Surrogate-model predictions

We ran ML-predicted HSE06 on the Fe_Al-O_i pair in corundum (Al2O3) and found that its binding energy (positive if they attract) (between neutral defects) is 0.47 eV. We ran estimated HSE06 hybrid DFT on F in an interstitial position paired with vanadium in an interstitial position in diamond cubic Si (Fd-3m, cubic) and found that its E_bind (isolated defects minus complex) for F(i) (q = -1) + vanadium(i) (q = +1) -> (F(i)-vanadium(i)) (q = 0) is 1.31 eV.